Estimated by a model fitted to DFT

Calculations on mobile interstitial S carrying total charge +2 in SnO (tetragonal) with ML-predicted HSE06 yield an energy barrier for diffusion (excluding formation) of 1.16 eV.